Machine-learned estimates follow: all values approximate what the named method would give, and none is a calculation or measurement. Some random noise has been added.

Checked the surrogate r2SCAN+rVV10 film-substrate work of separation (including relaxation, with the impurity remaining on the surface where it is more stable) for an interface holding C at 8.4 atoms per nm² between Rh (001) and La2O3 (0001) (A-type sesquioxide type) (remark: this method failed a lab check: a work of adhesion's change between two substrates) and got 1.6 J/m^2.
This section concerns B-terminated ReB2 (0001) (rhenium diboride type) coated with Au (111), with 3.9 atoms/nm² of C at the boundary (remark: not checked against measurements), whose interfacial work of separation in surrogate r2SCAN is 0.5 J/m^2.
The work of adhesion (energy per area to part the interface into relaxed surfaces, leaving the impurity where the energy is lower) that surrogate r2SCAN+rVV10 assigns to In (101) deposited over B at an areal density of 6.0 nm^-2 on Mo2N (100) (anti-anatase type) (remark: this method has passed no lab check, and failed one on pairs that react) is 1.76 J/m^2.
For the separation energy per unit area (after relaxation, impurity kept on the side that minimizes the energy) for the TiN (001)/Ru-terminated RuSi (111) (caesium chloride type) interface after the addition of a sheet density of 1.0e15 P atoms per cm² (remark: this method has passed no lab check, and failed one on pairs that react), the surrogate r2SCAN+rVV10 value is about 1.0 J/m^2.
The surrogate r2SCAN prediction for the interfacial work of separation of Mg (0001) in contact with YOF (0001) (rhombohedral oxyfluoride type) across an interface containing S at a dose of 3.5e14 cm^-2 (remark: not checked against measurements) is about 0.2 J/m^2.
The short answer is that the surrogate r2SCAN+rVV10 relaxed work of separation (cost per unit area of detaching the film, with the impurity on the more favourable face) for the Rh (111)/Li3PO4 (110) (lithiophosphate type) interface after the addition of 6.5 atoms of O per square nanometre (remark: this method failed a lab check: a work of adhesion's change between two substrates) is about 0.6 J/m^2.
The short answer is that the surrogate r2SCAN+rVV10 work of separation after relaxation for the Cr (110)/Si2N2O (010) (sinoite type) interface after the addition of 3/4 ML of N (remark: this method failed its lab check) is about 1.2 J/m^2.
